Output of a DFT surrogate for possibly hypothetical materials:

[ML-r²SCAN] Ni alloyed with N (T = 600 K): free energy of segregation to grain boundaries = -0.85 eV
[ML-r²SCAN] Sc2V4Co2Ni19Pt2 (C2/m): predicted band gap = 0.00 eV
[ML-r2SCAN+rVV10] CsKI3Cl (Pm-3m), at 300 K: isotopically pure lattice thermal conductivity = 0.40 W/(m K)
[ML-r2SCAN+rVV10] Fm-3m Yb(111) on P42/mnm CoGa3(100) (remark: this method failed a lab check): work of separation = 2.58 J/m²
[ML-r²SCAN] tetragonal Se2Zr9 (I4_1/amd, #141): formation energy = -0.53 eV per atom
[ML-r²SCAN] orthorhombic Ir3La8ReRu3Te (Pmma, #51): predicted band gap = 0.00 eV
[ML-r2SCAN with HSE06 band edges] orthorhombic F2Mg (Pnma, #62), F vacancy (remark: further charges may be stable): transition level above valence band (+1/0) = 7.44 eV
[ML-HSE] triclinic AlFr3S12Si4Tl3 (P-1, #2): predicted band gap = 3.32 eV
[ML-HSE] monoclinic ordered FrK0.25Rb1.75H3 (C2, #5): predicted band gap = 3.12 eV
[an ML model of a learned potential] 74.2SiO2-14.5Ta2O5-11.3Al2O3 glass (mol%): density = 3.38 g/cm³
[ML-r²SCAN] cubic Ir (P4_132, #213), neutral Ir vacancy, Ir-rich limit: formation energy = 1.67 eV
[ML-r²SCAN] LaThIr4 (R3m): bulk modulus = 194 GPa
[ML-r²SCAN] triclinic B3H11Li2 (P1, #1): formation energy = -0.29 eV per atom
[ML-r2SCAN+U+rVV10] cubic CdCl6Cs2Mn (Fm-3m, #225): mean electron effective mass = 0.35 electron masses
[ML-HSE] monoclinic La2Ni2O5 (C2/m, #12): electronic permittivity = 4.69
[ML-r²SCAN] orthorhombic ordered Sr2.5Ca0.5VPO8 (Pmn2_1, #31): hole mass = 10.5 m_e
[an ML model of a learned potential] Ge67Si10S23 glass: density = 4.06 g/cm³
[ML-r²SCAN] yttrium antimonide on O-terminated diamond(100): interface energy = -3.98 J/m²
[ML-r²SCAN] Zr51N35W7Ge7 glass (remark: a learned potential made the glass; the modulus is about 15% above a fully relaxed glass's): Young's modulus = 167 GPa
[ML-r2SCAN+rVV10] triclinic Au2CaF47Sb7 (P-1, #2): hole mass = 29.8 m_e
[ML-r²SCAN] Cu3MoTe3Se (R3m) (remark: without LO-TO splitting): highest zone-center phonon frequency = 291 cm⁻¹
[ML-r²SCAN] tetragonal Ge (I4_1/amd, #141), dilute-limit Ga incorporation: heat of solution from its element = 0.08 eV
[ML-r²SCAN] orthorhombic Ge2LuO3Pb (Pmn2_1, #31): formation energy = -1.90 eV per atom
[ML-r2SCAN+rVV10 with HSE06 band edges] tantalum pentoxide (111) (B-type pentoxide type)/CuPd(110) interface: electron barrier = 1.38 eV